ML-r2SCAN meta-GGA predicts that Sr5Pd2At in No. 140 has a lowest plasma frequency of 1.64 eV. ML-r2SCAN meta-GGA gives Sr2Ce3PuN6 in No. 12 a density of 7.63 g/cm³.